# Estimates from a network trained on simulations for real and hypothetical materials

[ML-r2SCAN+rVV10] Be2SnO4 (space group C2/m), (40-3) surface: ionization energy = 7.12 eV
[ML-HSE06 + SOC] junction between AlAs₀.₅₆₂₅P₀.₄₃₇₅ and Al₀.₃₁₂₅Ga₀.₆₈₇₅As, strained to GaAs (001) (remark: this method failed a lab check): conduction band offset E_c(Al₀.₃₁₂₅Ga₀.₆₈₇₅As) − E_c(AlAs₀.₅₆₂₅P₀.₄₃₇₅) = 0.36 eV
[ML-r2SCAN+rVV10] KDyS₂(101̄4)/RbSmO₂(0001) (remark: this method failed a lab check): work of separation = 0.18 J m-2
[ML-r2SCAN+rVV10] In₄Bi₃Sb (space group P4mm): bulk modulus B_0 = 37.8 GPa
[ML-DFT-r2SCAN] CaZn12 (space group I4/mmm): formation energy = -0.15 eV/atom
[ML-DFT-r2SCAN] Th₂MgInS₂O₈ (space group P3̄1c): formation energy = -2.67 eV/atom
[an ML model of the study of adsorption in HSE06+D4 (starting from r2SCAN's structures)] (110)-oriented RuPb surface (space group P2₁3): ΔE_ads of H (HSE06-D4) = -0.71 eV
[ML-DFT-r2SCAN] CaBi₂DyO₆ (space group R3): bulk modulus B_0 = 102 GPa
[ML-DFT-HSE06] Ag₂SnTeSe₂ (space group Cmc2₁), Sb(Sn) defect (remark: further charges may be stable): E(+1/0) - E_VBM = 0.31 eV
[ML-PBE0] Ba₃Al₂O₆ (space group P4/mmm): clamped-ion dielectric permittivity ε(∞) = 3.52
[ML-DFT-r2SCAN] K₂Zn₂Be₂Si₃O₁₁ (space group Imma): bulk modulus B_0 = 98 GPa
[ML-DFT-r2SCAN] Cs₄TeO₅ (space group I4): electron effective mass m* = 0.55 m_0
[ML-r2SCAN+rVV10 with HSE06 band edges] Ga₂AlSb₃ (space group I4̄m2), Si(Ga) defect (remark: further charges may be stable): E(+1/0) - E_VBM = 1.14 eV
[ML-DFT-r2SCAN] Mg₂NbPt₃Sb₃ (space group Cc): effective hole mass = 0.59 m_0
[ML-HSE06 + SOC] junction between InAs and In₀.₅₆₂₅Ga₀.₄₃₇₅P, strained to In₀.₆₂₅Al₀.₃₇₅As (001) (remark: this method failed a lab check): valence band offset E_v(InAs) − E_v(In₀.₅₆₂₅Ga₀.₄₃₇₅P) = 0.34 eV
[ML-DFT-r2SCAN] amorphous Si91La9 oxide (remark: a learned potential made the glass): ΔE_f = -2.99 eV/atom
[ML-DFT-HSE06] SiI2Cl (space group C2/m): predicted electronic band gap = 4.32 eV
[ML-r2SCAN with HSE06 band edges] copper indium oxide (space group P6₃/mmc), V(Cu) defect, under the most favorable growth conditions for the defect (remark: further charges may be stable): defect formation energy at mid-gap = 1.28 eV
[ML-r2SCAN+rVV10 with HSE06 band edges] F-43m CdSe(110) on R-3m RbYS2(10-14): valence band offset E_v(CdSe) − E_v(RbYS₂) = 0.44 eV
[ML-DFT-HSE06] K₂SnTe₃ (space group P2₁/c): predicted electronic band gap = 1.67 eV
[ML-DFT-r2SCAN] AlGaSb₂(001)–RhSi interface: interfacial energy = 0.84 J m-2
[ML-r2SCAN with HSE06 band edges] AuAl2 on Si(001), with segregated Al (remark: this method failed a lab check): barrier height Φ_Bn = 0.65 eV
[ML-r2SCAN and r2SCAN+rVV10] C₁₃H₁₈O₆ (space group Pna2₁): clamped-ion dielectric permittivity ε(∞) = 2.53
[ML-DFT-r2SCAN] Y5AgCdBi (space group Fmmm): formation energy = -0.43 eV/atom
[ML-RPBE] (011)-oriented LiPt₃Si₆ surface (space group Immm): RPBE adsorption energy of Cl = -1.15 eV
[ML-r2SCAN+rVV10 with HSE06 band edges] TlInTe₂(110)/Zn₃P₂(001) heterojunction: valence band offset E_v(TlInTe₂) − E_v(Zn₃P₂) = -0.70 eV
[ML-DFT-r2SCAN] Cs₄RbNp₃O₁₂ (space group Immm): predicted electronic band gap = 0.76 eV
[ML-DFT-r2SCAN] SrCa10CrSi11 (space group P4mm): bulk modulus B_0 = 52 GPa
[ML-r2SCAN+rVV10 with HSE06 band edges] PdSb₂(100) deposited on BaMg₂Bi₂(0001) (remark: this method failed a lab check): barrier height Φ_Bn = 0.81 eV
[ML-DFT-HSE06] InGa(PO₄)₂ (space group C2/m): predicted electronic band gap = 4.94 eV
[ML-DFT-r2SCAN] scandium monoselenide (space group P6₃/mmc): electrical resistivity at 300 K = 59 uOhm cm
[ML-DFT-PBEsol] Sc₂S (space group P6₃mc): predicted electronic band gap = 0.00 eV